A fitted model's guesses for possibly hypothetical materials (not first-principles results):

Crystal, Space group, Case, Functional, Remark, Result
monoclinic RbAuPbSe₃, C2/m, -, ML-r²SCAN+rVV10, -, estimated bandgap energy 0.68 eV
"amorphous Al₂O₃-In₂O₃-HfO₂ (30.5 mol% HfO₂ and 20.3 mol% In₂O₃, balance Al₂O₃)", -, -, ML-r²SCAN+rVV10, a learned potential made the glass, Young's modulus E 140 GPa
triclinic C₁₂H₁₈O₇, P1̄, -, ML-r2SCAN meta-GGA, -, effective mass of holes 12.8 m_0
Ir₃Fe gate on amorphous SiO₂, -, -, ML-r2SCAN meta-GGA, a learned potential made the glass; this method failed a lab check, gate electrode EWF 4.82 eV
monoclinic Cs₈Co₄CuSe₈S₆ (011), P2₁/c, -, ML-r²SCAN+rVV10, -, E_surf 0.27 J/m2
hexagonal TlPa₇O₁₉ (101̄1), P6̄c2, -, ML-r2SCAN meta-GGA, -, ionization potential (IP) 6.67 eV
hexagonal HgWSe₂, P6̄m2, "neutral vacant selenium site, Se-rich", ML-r²SCAN+rVV10, -, formation energy E_f 3.13 eV
triclinic Pd₃Ag₆Au₂, P1̄, -, ML-r2SCAN meta-GGA, -, estimated bandgap energy 0.00 eV
trigonal La₂Pt₆Au, P3̄m1, -, ML-r2SCAN meta-GGA, -, Drude plasma frequency 3.28 eV
hexagonal K₂NaCr₃Fe₂Se₇, P6₃/m, -, ML-r2SCAN meta-GGA, without LO-TO splitting, highest Γ-point phonon frequency 298 cm-1
tetragonal Ag₇Cd₄AuSi₄S₁₆ (100), I4̄, from the bulk band edges, ML-r2SCAN meta-GGA, -, ionization potential (IP) 5.90 eV
LiYMg2Cd4Te8, P-3m1, -, ML-r²SCAN+rVV10, -, average electron effective mass 0.32 m_0
Na2TeH2SeO8, P-1, (11-1) surface, ML-r²SCAN+U, -, E_surf 0.31 J/m2
Sr2Cu(BO3)2, C2/m, -, ML-r2SCAN meta-GGA, -, modulus of elasticity in shear 36.4 GPa
orthorhombic Hf₂Ir₅Ge, Pbam, -, ML-r2SCAN meta-GGA, -, enthalpy of formation -0.87 eV atom⁻¹
Pt₃Sn/diamond(110) interface, -, -, ML-r²SCAN with HSE06 band edges, this method failed a lab check, Ec − EF at the interface 4.08 eV
tetragonal DyAsSe₄, I4₁/acd, -, ML-HSE06 hybrid DFT, 4f levels left out, estimated bandgap energy 1.51 eV
triclinic Nb₃Fe₂Cu₄As₂PO₂₁, P1̄, -, ML-r2SCAN meta-GGA, -, effective mass of holes 24.4 m_0
TlSmMo2O8, P4/nnc, "(100) surface, from the bulk band edges", ML-HSE06 hybrid DFT, 4f levels left out, ionization potential (IP) 8.20 eV
ScPd₂Ga/diamond(111) interface, -, -, ML-r2SCAN meta-GGA, -, γ_int 3.19 J/m2
YBi3(AsO4)4, P-4, -, ML-r²SCAN+rVV10, -, effective mass of holes 1.75 m_0
trigonal SrRu₂O₆, P3̄1m, -, ML-PBEsol+U, -, static εr 19.8
amorphous Sb₃₉Te₃₀Se₁₂Si₁₀Al₉, -, -, ML-r²SCAN+D3, a learned potential made the glass, estimated Eg (without band tails) 1.19 eV
crystalline HfMo on amorphous HfO2, -, -, ML-r2SCAN meta-GGA, a learned potential made the glass, work of separation with slabs frozen at the interface geometry 3.69 J/m2
"amorphous SiO₂-K₂O-Na₂O (19.6 mol% K₂O and 15.5 mol% Na₂O, balance SiO₂)", -, -, ML-r²SCAN+rVV10, a learned potential made the glass, Young's modulus E 39.2 GPa
Sb, R-3m, dilute P solute, ML-r²SCAN+rVV10, -, dissolution energy from the elemental solute 0.44 eV
orthorhombic TiSnO₄, Cmmm, -, ML-PBE0, -, static εr 45.1
rhombohedral KZnF₃, R3c, -, ML-r2SCAN meta-GGA, -, estimated bandgap energy 4.80 eV
rhombohedral ScZnGaO₄ (112̄0), R3m, -, ML-RPBE, -, RPBE adsorption energy of OH 1.34 eV
triclinic Zn₇SnTa₁₆O₄₈, P1̄, -, ML-r²SCAN+U, -, modulus of elasticity in shear 74 GPa
cubic Zr₄Ba₂N (111), Fd3̄m, -, an ML model of the study of adsorption in HSE06 (starting from r²SCAN's structures), -, HSE06 adsorption energy of H -1.12 eV
orthorhombic Sr₂SnS₄, Ama2, tin-site indium, ML-r²SCAN+rVV10 with HSE06 band edges, further charges may be stable, E(-/0) - E_VBM 0.93 eV